Neural-network predictions for possibly hypothetical materials.

ML-DFT (r2SCAN) run on Zr7InSi2 (I4/mmm), V_{Zr}^{0}, Zr-rich regime finished: defect formation enthalpy ΔH_f = 1.82 eV
ML-DFT (r2SCAN) run on SrCuGaP2 (P21/c) finished: optical dielectric constant = 11.2
ML-DFT (r2SCAN) run on amorphous Fe46B32Co22 (remark: a learned potential made the glass) finished: ΔE_form = -0.03 eV/atom
ML-hybrid DFT (HSE06) run on Bi2GeO5 (Cmc21), N_{O} (remark: further charges may be stable) finished: acceptor ionization energy (0/-1) = 1.20 eV
ML-r2SCAN+rVV10 run on CdBe3Se4 (P63mc) finished: B_0 = 73 GPa
ML-DD-r2SCANH with spin-orbit coupling run on BaPdO2 (C2/m) finished: predicted band-gap energy = 3.18 eV
ML-DFT (r2SCAN) run on AuNi–a-SiO2 interface (remark: a learned potential made the glass) finished: unrelaxed W_sep = 0.13 J/m²
ML-rev-vdW-DF2 run on Mg4N3(01-18) surface (R-3m) finished: workfunction = 4.00 eV